Estimated by a model fitted to DFT

zinc-blende SiGe, Sn_Ge substitution paired with an O atom at an interstitial site, an ordered alloy / ML-estimated HSE06 / reaction energy gain for Sn_Ge(0) + O_i(0) → Sn_Ge–O_i(0): 0.02 eV
diamond cubic Si [Fd-3m], interstitial O next to interstitial vanadium (V, which isn't a vacancy) / surrogate DFT-HSE06 / binding energy (positive if they attract) (O_i(0) + vanadium_i(+1) → O_i–vanadium_i(+1)): 0.79 eV
zinc-blende InP, nearest-neighbour pair of the In vacancy and the Hf-on-In substitution / surrogate HSE06 / complex binding energy for total charge -1: 0.77 eV
rutile SnO2 [P42/mnm], Ge on Sn's site next to N on O's site / ML-estimated HSE06 / binding energy in the neutral charge state: 0.09 eV
3C-GaP, Cl replacing a P atom next to Mg at a Ga site / estimated HSE06 / neutral complex dissociation energy: 2.57 eV
Cu2O [Pn-3m], nearest-neighbor pair of substitutional Mg on the Cu sublattice and Ca at a Cu site / ML-estimated HSE06 / defect-pair binding energy for Ca_Cu(+1) + Mg_Cu(-1) → Ca_Cu–Mg_Cu(0): 0.88 eV
HfSiO4 [I41/amd], substitutional As on the Hf sublattice paired with a F interstitial / ML-estimated HSE06 / E_B (neutral): 3.27 eV
zinc-blende GaAs, F_As-N_i complex / surrogate HSE06 / binding energy associated with F_As(+2) + N_i(-1) → F_As–N_i(+1): 2.27 eV
monoclinic ZrO2, Ba_Zr substitution next to a carbon atom at an interstitial site / estimated HSE06 / complex binding energy, Ba_Zr(-2) + C_i(-2) → Ba_Zr–C_i(-4): -0.45 eV
CaF2 [Fm-3m], Mn on Ca's site next to Na on Ca's site / ML-predicted HSE06 / binding energy of the -2 complex: -0.27 eV
rutile GeO2, Cd_Ge-F_O pair / ML-predicted HSE06 / reaction energy gain for Cd_Ge(-1) + F_O(+1) → Cd_Ge–F_O(0): 1.1 eV
cubic diamond (C), P on C's site next to interstitial F / ML-predicted HSE06 / complex binding energy with E_F at the valence band's top: 0.97 eV
β-Si3N4, one Ba atom in place of a host Si atom adjacent to a single Mg atom replacing Si / surrogate HSE06 / energy lowering upon pairing, Ba_Si(0) + Mg_Si(-1) → Ba_Si–Mg_Si(-1): 1.37 eV
β-Ga2O3, La on Ga's site next to Se on O's site / ML-HSE06 / E_B (neutral): -0.12 eV
zinc-blende CdTe, Na_Cd substitution next to a Ti atom occupying a Cd site / ML-predicted HSE06 / binding energy of the 0 complex: 0.32 eV
germanium, Al substituting for Ge paired with an extra, interstitial Cl atom / estimated HSE06 / fixed-charge binding energy for Al_Ge(-1) + Cl_i(+1) → Al_Ge–Cl_i(0): 0.9 eV
wurtzite AlN, single Cl atom replacing N in the first coordination shell of a single Be atom replacing Al / estimated HSE06 / Fermi-level-dependent binding energy at mid-gap: 2.26 eV
wurtzite GaN, Ge_Ga-W_Ga complex / ML-predicted HSE06 / neutral complex dissociation energy: 0.05 eV
3C-SiC, Co at an interstitial site directly beside B on the Si sublattice / ML-estimated HSE06 / charge-conserving binding energy for B_Si(-1) + Co_i(+2) → B_Si–Co_i(+1): 2.13 eV
θ-Al2O3, nearest-neighbor pair of Fe replacing an Al atom and F at an O site / ML-estimated HSE06 / defect-pair binding energy for F_O(+1) + Fe_Al(-1) → F_O–Fe_Al(0): 1.13 eV
Hf0.5Zr0.5O2 in hafnia's polar orthorhombic form, with Hf and Zr in alternate (001) planes, F_O-P_O pair / estimated HSE06 / neutral binding energy: 3.21 eV
monoclinic HfO2, Al on Hf's site next to Lu on Hf's site / estimated HSE06 / pair binding energy at total charge 0: 1.52 eV
zinc-blende ZnSe, Cu occupying one Zn site adjacent to an extra K atom between lattice sites / estimated HSE06 / binding energy when E_F lies at the valence band's top: 0.16 eV
bixbyite In2O3, Se replacing an O atom paired with the O vacancy / ML-estimated HSE06 / binding energy evaluated at the host's own trapped hole's level: -2.55 eV